# Values estimated by a neural network for possibly hypothetical materials (not first-principles results)

Pd6Zn5Si (space group P6/m) / ML-DFT-r2SCAN / imaginary dielectric function ε2 (interband only) at 1.25 eV 18.1
YSc₂Ag₉ (space group No. 82) / ML-DFT-r2SCAN / imaginary dielectric function ε2 (interband only) at 1.25 eV 26.1
BaHfRh (space group No. 129) / ML-DFT-r2SCAN / imaginary dielectric function ε2 (interband only) at 1.25 eV 19.4
Ag₂SbO₆ (space group No. 136) / ML-r2SCAN+U / imaginary dielectric function ε2 (interband only) at 1.25 eV 9.0
PaCd₂NiOs₂ (space group No. 123) / ML-DFT-r2SCAN / imaginary dielectric function ε2 (interband only) at 1.25 eV 33.4
Sc₂Au₅Ge (space group No. 55) / ML-DFT-r2SCAN / imaginary dielectric function ε2 (interband only) at 1.25 eV 32.6
La₃Al₂In₃Ag₆ (space group No. 29) / ML-DFT-r2SCAN / imaginary dielectric function ε2 (interband only) at 1.25 eV 29.7
MnIr₂Al₄ (space group No. 71) / ML-DFT-r2SCAN / imaginary dielectric function ε2 (interband only) at 1.25 eV 27.0
La₄Mg₃Cu (space group No. 166) / ML-DFT-r2SCAN / imaginary dielectric function ε2 (interband only) at 1.25 eV 29.1
Hf3Zr3AlSb2 (space group P-62m) / ML-DFT-r2SCAN / imaginary dielectric function ε2 (interband only) at 1.25 eV 32.0
Hf₅As₃O (space group No. 193) / ML-DFT-r2SCAN / imaginary dielectric function ε2 (interband only) at 1.25 eV 33.2
PtAgAu6 (space group P4/mmm) / ML-DFT-r2SCAN / imaginary dielectric function ε2 (interband only) at 1.25 eV 14.1
HfPd₂Ge (space group No. 123) / ML-DFT-r2SCAN / imaginary dielectric function ε2 (interband only) at 1.25 eV 24.1
Zr₂P (space group No. 129) / ML-DFT-r2SCAN / imaginary dielectric function ε2 (interband only) at 1.25 eV 31.1
YGaIn (space group No. 187) / ML-DFT-r2SCAN / imaginary dielectric function ε2 (interband only) at 1.25 eV 24.1
Ga₅Zn (space group No. 65) / ML-DFT-r2SCAN / imaginary dielectric function ε2 (interband only) at 1.25 eV 47.2
Hf₄RhSnC₂ (space group No. 187) / ML-DFT-r2SCAN / imaginary dielectric function ε2 (interband only) at 1.25 eV 27.7
SrSn₃S₄ (space group No. 65) / ML-DFT-r2SCAN / imaginary dielectric function ε2 (interband only) at 1.25 eV 7.2
V₂ZnGaSe₃ (space group No. 2) / ML-DFT-r2SCAN / imaginary dielectric function ε2 (interband only) at 1.25 eV 6.4
GeNbFe4 (space group R3m) / ML-DFT-r2SCAN / imaginary dielectric function ε2 (interband only) at 1.25 eV 37.8
Y4PRh2S (space group P2/m) / ML-r2SCAN+rVV10 / imaginary dielectric function ε2 (interband only) at 1.25 eV 9.9
CrGa₂As₂ (space group No. 194) / ML-r2SCAN+rVV10 / imaginary dielectric function ε2 (interband only) at 1.25 eV 10.7
Hf₅Ge₂As (space group No. 140) / ML-DFT-r2SCAN / imaginary dielectric function ε2 (interband only) at 1.25 eV 21.3
CuNi₂ (space group No. 139) / ML-DFT-r2SCAN / imaginary dielectric function ε2 (interband only) at 1.25 eV 30.5